Surrogate-model predictions

We ran surrogate r2SCAN+rVV10 on Li3TaO4 (001) (C2/c) on top of KAuO2 (010) (Pmmm) and found that its work of separation is 0.28 J/m².

We ran surrogate r2SCAN+rVV10 on Nb3Te4 (10-10) (P63/m) on top of Nb5Te4 (100) (I4/m) and found that its work of separation is 1.17 J/m².

We ran surrogate r2SCAN+rVV10 on Be (0001) (P63/mmc) on top of TmMg (110) (Pm-3m) and found that its work of separation is 2.71 J/m².

When I4/mmm ZrAl3(001) on Pnma BaCu2Se2(001) is calculated with surrogate r2SCAN+rVV10 (remark: this method failed a lab check: work of separation), the work of separation is 2.06 J/m².

We ran surrogate r2SCAN+rVV10 on MgB2 (10-11) (P6/mmm) on top of Ti5Al2C3 (0001) (R-3m) and found that its work of separation is 3.85 J/m².

When Cu(001) on Pd2Si(10−11) (Fe2P structure) is calculated with surrogate r2SCAN+rVV10 (remark: this method has passed no lab check, and failed one on pairs that react), the work of separation is 2.73 J/m².

When Pm-3m NdCd(100) on Pnma GeS(100) is calculated with surrogate r2SCAN+rVV10 (remark: this method failed a lab check: work of separation), the work of separation is 2.36 J/m².

We ran surrogate r2SCAN+rVV10 on rock salt-type LiF (001) covered by RuAl (110) (remark: this method failed a lab check: a work of adhesion's change between two substrates) and found that its work of separation is 0.35 J/m².